# Neural-network predictions for known or invented materials (not simulated directly)

Within ML-DFT-r2SCAN, monoclinic Ba$_5$Ti$_3$TeP$_5$ in #6 is found to have a shear modulus of 21.9 GPa. Within ML-r2SCAN+rVV10, rhombohedral SmY$_3$CuTe$_3$ in #166 is found to have a shear modulus of 31.2 GPa. Within ML-DFT (LDA), tetragonal Ni$_2$In$_5$ in #139 is found to have a shear modulus of 39.6 GPa. cubic YMgIr$_4$ in #216 was studied in ML-DFT-r2SCAN, where its shear modulus equals 71 GPa.